Rough figures, taken from calculations and perturbed at random

We ran approximate HSE06 on a Ge–O defect pair (Ge$_\text{Si}$–O$_\text{i}$) in 4H-SiC and found that its E$_{bind}$ for neutral pair from neutral constituents (positive means attraction) is -0.07 eV. We ran approximate HSE06 on a F–Nb defect pair (FO–NbHf) in monoclinic HfO$_2$ and found that its E$_{bind}$ for F$_\text{O}$[+] + Nb$_\text{Hf}$[+] -> (F$_\text{O}$–Nb$_\text{Hf}$)[2+] (positive means attraction) is -0.37 eV. We ran approximate HSE06 on a C–N defect pair (CO–NO) in monoclinic ZrHfO$_4$ (Pc) (alloy in an ordered configuration) (remark: a level of C_O–N_O may be missing) and found that its E$_{bind}$ for C$_\text{O}$[2+] + N$_\text{O}$[-] -> (C$_\text{O}$–N$_\text{O}$)[+] (positive means attraction) is 2.14 eV. We ran approximate HSE06 on a Mn–Li defect pair (Mn$_\text{Ga}$–Li$_\text{i}$) in GaN and found that its E$_{bind}$ for neutral pair from neutral constituents (positive means attraction) is 2.21 eV. When a F–F defect pair (FO–FO) in α-Al$_2$O$_3$ is calculated with approximate HSE06, the E$_{bind}$ for F$_\text{O}$[-] + F$_\text{O}$[-] -> (F$_\text{O}$–F$_\text{O}$)[2-] (positive means attraction) is 1.47 eV.